Estimated by a model fitted to DFT

crystal; space group; case; theory; result
cubic gallium monoarsenide; -; V_{As}-Ba_{Ga} associate; ML-estimated HSE06; complex binding energy (energy cost of separating the pair) for E_F = E_v + E_g/2 1.84 eV
zinc-blende Si0.5Ge0.5; F-43m; H_{i}-Ag_{Si} associate, chemically ordered alloy; ML-estimated HSE06; complex binding energy (energy cost of separating the pair) for neutral pair from neutral constituents 1.35 eV
alpha-quartz silicon(IV) oxide; -; Sc_{Si}-Na_{Si} associate; surrogate HSE06; complex binding energy (energy cost of separating the pair) for Na_{Si} (q = -1) + Sc_{Si} (q = -1) ⇌ (Na_{Si}–Sc_{Si}) (q = -2) 0.65 eV
w-aluminium nitride; -; P_{N}-Ag_{Al} associate; surrogate HSE06; complex binding energy (energy cost of separating the pair) for E_F = E_v + E_g/2 0.39 eV
B4 zinc monoxide; -; Ti_{Zn}-Ag_{Zn} associate; ML-estimated HSE06; complex binding energy (energy cost of separating the pair) for n-type limit, E_F = E_c 0.85 eV
wurtzite beryllium monoxide; -; H_{i}-Y_{Be} associate; ML-predicted HSE06; complex binding energy (energy cost of separating the pair) for Y_{Be} (q = +1) + H_{i} (q = -1) ⇌ (Y_{Be}–H_{i}) (q = 0) 1.65 eV
3C-carborundum; -; defect pair of vanadium at an interstitial site and C-site Co; ML-predicted HSE06; complex binding energy (energy cost of separating the pair) for p-type limit, E_F = E_v -0.91 eV
zircon-type hafnium(IV) silicate; -; Y_{Si}-Lu_{Si} associate; estimated HSE06; complex binding energy (energy cost of separating the pair) for Lu_{Si} (q = +1) + Y_{Si} (q = +1) ⇌ (Lu_{Si}–Y_{Si}) (q = +2) 0.47 eV
HfO2; Pca21; Mn on Hf's site next to interstitial Be; surrogate HSE06; complex binding energy (energy cost of separating the pair) for neutral pair from neutral constituents 5 eV
beta-Ga2O3; C2/m; Cl on O's site next to interstitial Co; surrogate HSE06; complex binding energy (energy cost of separating the pair) for Cl_{O} (q = +1) + Co_{i} (q = +2) ⇌ (Cl_{O}–Co_{i}) (q = +3) -0.96 eV
HfZrO4; Pc; Hf on Zr's site next to Y on Hf's site, an ordered alloy; estimated HSE06; complex binding energy (energy cost of separating the pair) for Hf_{Zr} (q = 0) + Y_{Hf} (q = +1) ⇌ (Hf_{Zr}–Y_{Hf}) (q = +1) 0.13 eV
c-elemental silicon; -; Fe_{i}-F_{i} associate; estimated HSE06; complex binding energy (energy cost of separating the pair) for neutral pair from neutral constituents 1.26 eV
sapphire (aluminum(III) oxide); -; Na_{Al}-Ag_{Al} associate; ML-estimated HSE06; complex binding energy (energy cost of separating the pair) for Ag_{Al} (q = 0) + Na_{Al} (q = +1) ⇌ (Ag_{Al}–Na_{Al}) (q = +1) 1.06 eV
zinc-blende cadmium(II) telluride; F-43m; Zn_{Cd}-Te_{Cd} associate; ML-HSE06; complex binding energy (energy cost of separating the pair) for p-type limit, E_F = E_v 0.06 eV
cubic diindium trioxide; -; Zn_{In}-Be_{In} associate; ML-HSE06; complex binding energy (energy cost of separating the pair) for Be_{In} (q = -1) + Zn_{In} (q = -1) ⇌ (Be_{In}–Zn_{In}) (q = -2) -0.28 eV
2H-tungsten(IV) selenide; -; F_{i}-Cl_{i} associate; ML-HSE06; complex binding energy (energy cost of separating the pair) for neutral pair from neutral constituents 1.79 eV